Surrogate-model predictions

| crystal | space group | system | method | result |
|---|---|---|---|---|
| ZrSiO4 | - | As interstitial with charge -1, zircon-type | ML-predicted r2SCAN | migration barrier 0.62 eV |
| SiC | P63mc | interstitial chromium diffusion, 4H, charge +2 | ML-HSE06 | migration barrier 3.17 eV |
| zinc-blende BAs | - | Ca substituting B and migrating via a B vacancy [-4] | ML-predicted r2SCAN | rate-limiting migration barrier 3.77 eV |
| zinc-blende ZnSe | - | interstitially diffusing S with charge 0 | ML-estimated r2SCAN | migration energy 0.65 eV |
| zinc-blende GaAs | - | I on the As site paired with a As vacancy, q = +3 | surrogate HSE06 | energy barrier for diffusion (excluding formation) 2.64 eV |
| ZrO2 | - | B on interstitial sites in the -1 charge state, monoclinic | surrogate r2SCAN | energy barrier for diffusion (excluding formation) 1.72 eV |
| AlN | - | C in interstitial configuration in charge state 0, wurtzite | ML-predicted r2SCAN | activation energy for migration 1.86 eV |
| Y3Al5O12 | Ia-3d | interstitial Pd atoms, q = 0, garnet | surrogate HSE06 | migration energy 0.59 eV |